Approximate values from a learned model for real and hypothetical materials

Task: estimate the ML-r2SCAN+rVV10 result for a cubic ZrRu(100)/fcc Cu(111) stack.
Answer: contact potential -0.7 eV

Q: What does ML-r2SCAN+rVV10 give for a rutile RuO₂(110)/fcc Cu(111) stack?
A: The contact potential is 0.5 eV.

Q: What does ML-r2SCAN+rVV10 give for a perovskite Ti₃AlN(100)/hexagonal WN(101̄0) stack, coincidence cell 4?
A: The contact potential is -1.1 eV.

Q: What does ML-r2SCAN+rVV10 give for a tetragonal Sn(100)/L12 VRh₃(111) stack?
A: The contact potential is -1.0 eV.